Estimated by a model fitted to DFT

formula  functional  remark  result
CoSi$_{2}$(110) (fluorite structure)–Re(0001) interface  estimated r²SCAN+rVV10  this method has passed no lab check, and failed one on pairs that react  interface separation energy 4.59 J m⁻²
cubic HfW$_{2}$(100) grown on rhombohedral SmSI(0001)  estimated r²SCAN+rVV10  this method failed a lab check: work of separation  work of separation per unit area 0.91 J m⁻²
L12 VRh$_{3}$(110) grown on cubic SrTiO$_{3}$(100)  estimated r²SCAN+rVV10  this method failed a lab check: work of separation  work of separation per unit area 2.53 J m⁻²
P63/mmc Cd(10-10) on P63/mmc K3Sb(10-10)  estimated r²SCAN+rVV10  this method failed a lab check: work of separation  work of separation per unit area 0.53 J m⁻²
tetragonal TeO$_{2}$(101) grown on monoclinic ZnWO$_{4}$(010)  estimated r²SCAN+rVV10  -  work of separation per unit area 0.57 J m⁻²
fcc Al(100) grown on monoclinic La$_{2}$Si$_{2}$O$_{7}$(001)  estimated r²SCAN+rVV10  this method failed a lab check: work of separation  work of separation per unit area 1 J m⁻²
hexagonal YB$_{2}$(10$\bar{1}$1) grown on cubic LaNi$_{2}$(111)  estimated r²SCAN+rVV10  -  work of separation per unit area 2.29 J m⁻²
TaB(101) (CrB structure)–Bi(0001) interface  estimated r²SCAN+rVV10  this method has passed no lab check, and failed one on pairs that react  interface separation energy 1.51 J m⁻²
γ′-Cu$_{3}$Al(100) grown on monoclinic HfO$_{2}$(10$\bar{1}$)  estimated r²SCAN+rVV10  this method failed a lab check: work of separation  work of separation per unit area 1.37 J m⁻²
Pbcn Rh2O3(001) on F-43m BeSe(110)  estimated r²SCAN+rVV10  -  work of separation per unit area 1.7 J m⁻²
fluorite-type NiSi$_{2}$(111) grown on α-V$_{3}$S(100)  estimated r²SCAN+rVV10  -  work of separation per unit area 2.96 J m⁻²
cubic Ti$_{2}$C(111) grown on orthorhombic Ag$_{3}$Sn(100)  estimated r²SCAN+rVV10  -  work of separation per unit area 3.52 J m⁻²